{"formula": "Sr3Fe2O6 (0 0 1)", "sg": "#139", "xc": "ML-r2SCAN+U", "surface energy γ [J m⁻²]": 0.7}
{"formula": "Sc3Si2Sb2 (1 0 1)", "sg": "#139", "xc": "ML-r²SCAN", "surface energy γ [J m⁻²]": 0.9}
{"formula": "HgTm2Te4", "sg": "Pnma", "case": "(001) surface", "xc": "ML-r2SCAN+rVV10", "surface energy γ [J m⁻²]": 0.5}
{"formula": "Hf2NiNa (1 0 3)", "sg": "#123", "xc": "ML-r²SCAN", "surface energy γ [J m⁻²]": 1.0}
{"formula": "Sc6RhSe2 (10-10)", "sg": "#189", "xc": "ML-r²SCAN", "surface energy γ [J m⁻²]": 0.9}
{"formula": "TiMoTc (1 3 0)", "sg": "#63", "xc": "ML-r2SCAN+rVV10", "surface energy γ [J m⁻²]": 3.5}
{"formula": "SrTi2", "sg": "P6/mmm", "case": "(20-21) surface", "xc": "ML-DFT-LDA", "surface energy γ [J m⁻²]": 0.9}
{"formula": "SrBeCl4 (0 0 1)", "sg": "#88", "xc": "ML-r²SCAN", "surface energy γ [J m⁻²]": 0.2}